Properties predicted by machine learning for possibly hypothetical materials:

[an ML model of a dielectric-dependent hybrid + spin-orbit coupling] LaScO3/PbZr0.5Ti0.5O3 on SrZrO3(001) (remark: this method failed a lab check): hole barrier from the first layer into the second = -0.9 eV
[an ML model of a dielectric-dependent hybrid + spin-orbit coupling] interface of β-In₀.₅Al₀.₅GaO₃ with β-Y₁.₇₅In₀.₂₅O₃, pseudomorphic on β-Al₀.₇₅Ga₁.₂₅O₃(001) (remark: this method failed a lab check): hole barrier from the first layer into the second = 0.2 eV
[an ML model of a dielectric-dependent hybrid + spin-orbit coupling] interface of La₀.₅Y₀.₅Sc₀.₇₅Lu₀.₂₅O₃ with LaScO₃, pseudomorphic on SrTiO₃(001) (remark: this method failed a lab check): hole barrier from the first layer into the second = 0.2 eV
[an ML model of a dielectric-dependent hybrid + spin-orbit coupling] interface of β-AlGaO₃ with β-In₀.₂₅Al₀.₇₅GaO₃, pseudomorphic on β-Al₀.₂₅In₀.₂₅Ga₁.₅O₃(010) (remark: this method failed a lab check): hole barrier from the first layer into the second = 0.0 eV
[an ML model of a dielectric-dependent hybrid + spin-orbit coupling] Ba0.5Pb0.5ZrO3/Ba0.5Pb0.5TiO3 on BaZr0.75Hf0.25O3(001) (remark: this method failed a lab check): hole barrier from the first layer into the second = -0.2 eV
[an ML model of a dielectric-dependent hybrid + spin-orbit coupling] β-Ga2O3/β-AlGaO3 on β-AlIn0.25Ga0.75O3(001) (remark: this method failed a lab check): hole barrier from the first layer into the second = 0.1 eV
[an ML model of a dielectric-dependent hybrid + spin-orbit coupling] interface of Ag₀.₅K₀.₅NbO₃ with La₀.₅Y₀.₅Sc₀.₅Lu₀.₅O₃, pseudomorphic on SrTiO₃(001) (remark: this method failed a lab check): hole barrier from the first layer into the second = 0.1 eV
[an ML model of a dielectric-dependent hybrid + spin-orbit coupling] Sr0.5Ca0.5TiO3/K0.5Ag0.5Nb0.5Sb0.5O3 on Sr0.5Ca0.5HfO3(001) (remark: this method failed a lab check): hole barrier from the first layer into the second = 0.3 eV